Within ML-r2SCAN+rVV10, Ba2HOBr (P3m1) (at 300 K) is found to have an isotopically pure κph of 4.2 W/(m·K).